Estimated by a model fitted to DFT

Cu₂SnTe₃(101) (Imm2) grown on VTc(111) (Pm3̄m) by ML-estimated r²SCAN+rVV10 => work of separation W_sep 2.96 J m⁻²
Ta₃Al₂C(100) (P4₁32) grown on Sr₄P₂O(001) (I4/mmm) by ML-estimated r²SCAN+rVV10 (remark: this method failed a lab check: work of separation) => work of separation W_sep 2.03 J m⁻²
Ca(111) (Fm3̄m) grown on Ti₆O(0001) (P3̄1c) by ML-estimated r²SCAN+rVV10 => work of separation W_sep 2.19 J m⁻²
Ba₂Nb₅O₉(001) (P4/mmm) grown on NbRuSb(110) (F4̄3m) by ML-estimated r²SCAN+rVV10 (remark: this method failed a lab check: work of separation) => work of separation W_sep 1.52 J m⁻²
SrAg₅(112̄1) (P6/mmm) grown on YCu₅(101̄0) (P6/mmm) by ML-estimated r²SCAN+rVV10 => work of separation W_sep 1.99 J m⁻²
Ta₃Al₂C(110) (P4₁32) grown on LaMg(110) (Pm3̄m) by ML-estimated r²SCAN+rVV10 => work of separation W_sep 2.79 J m⁻²
NbAs₂(001) (C2/m) grown on ZrB₂(0001) (P6/mmm) by ML-estimated r²SCAN+rVV10 => work of separation W_sep 3.89 J m⁻²
Cs₂ZrCl₆(110) (Fm3̄m) grown on La₂SiO₅(100) (P2₁/c) by ML-estimated r²SCAN+rVV10 => work of separation W_sep 0.35 J m⁻²
LaMg(100) (Pm3̄m) grown on BP(100) (F4̄3m) by ML-estimated r²SCAN+rVV10 (remark: this method failed a lab check: work of separation) => work of separation W_sep 3.15 J m⁻²
CoGa₃(111) (P4₂/mnm) grown on Bi(011̄5) (R3̄m) by ML-estimated r²SCAN+rVV10 => work of separation W_sep 1.18 J m⁻²
Ta₂C(101̄0) (P3̄m1) grown on YSi₂(101) (I4₁/amd) by ML-estimated r²SCAN+rVV10 => work of separation W_sep 4.24 J m⁻²
Ti₂AlC(0001) (P6₃/mmc) grown on BeO₂H₂(011) (P2₁2₁2₁) by ML-estimated r²SCAN+rVV10 (remark: this method failed a lab check: work of separation) => work of separation W_sep 1.75 J m⁻²